Machine-learning estimates, not calculations

An Oᵢ-Ba_Hf pair in monoclinic HfO₂ was studied in estimated HSE06 (remark: shallow levels aren't counted), where its transition level ε(2-/4-) measured from the VBM equals 2.95 eV. Sc on Hf's site next to Y on Zr's site in HfZrO4 (Pc) (an ordered alloy) was studied in ML-predicted HSE06 (remark: shallow levels aren't counted), where its transition level ε(+/0) measured from the VBM equals 0.55 eV. Within surrogate HSE06, a Ti_Al-Si_O pair in alpha-Al₂O₃ (remark: shallow levels aren't counted) is found to have a transition level ε(2-/3-) measured down from the CBM of 0.73 eV. Within ML-estimated HSE06, a Zn_C-Be_C pair in cubic diamond (C) (remark: shallow levels aren't counted) is found to have a transition level ε(-/2-) measured from the VBM of 3.46 eV. Within estimated HSE06, Sn on Si's site next to a vacancy of C in 3C-SiC (F-43m) is found to have a pairing energy (neutral defects, isolated defects minus complex) of 1.58 eV. A V_Mo-Al_Mo pair in 2H-MoS₂ (P6₃/mmc) was studied in estimated HSE06, where its pairing energy (Al_Mo′′ + V_Mo′ → (Al_Mo-V_Mo)′′′, isolated defects minus complex) equals 0.59 eV. A Ta_La-C_La pair in rhombohedral AlLaO₃ was studied in ML-estimated HSE06, where its pairing energy (neutral defects, isolated defects minus complex) equals 2.75 eV. Within surrogate HSE06, C on As's site next to interstitial Cl in zinc-blende AlAs (F-43m) is found to have a pairing energy (C_As′ + Clᵢ′ → (C_As-Clᵢ)′′, isolated defects minus complex) of -0.09 eV. C on O's site next to interstitial vanadium (V, which isn't a vacancy) in alpha-quartz SiO2 (P3221) was studied in ML-estimated HSE06, where its pairing energy (C_O′ + vanadiumᵢ• → (C_O-vanadiumᵢ)×, isolated defects minus complex) equals 3.78 eV. A Re_Mg-Ga_Mg pair in MgO (Fm3̄m) was studied in ML-predicted HSE06, where its pairing energy (Ga_Mg• + Re_Mg•• → (Ga_Mg-Re_Mg)•••, isolated defects minus complex) equals -0.66 eV. Within surrogate r2SCAN, Sᵢ migration in tetragonal ZrO₂ (2+ charge state) is found to have a migration barrier of 1.36 eV. A Na_Al-Fe_Al pair in wurtzite AlN was studied in ML-estimated HSE06, where its pairing energy (Fe_Al× + Na_Al′′ → (Fe_Al-Na_Al)′′, isolated defects minus complex) equals 0.26 eV.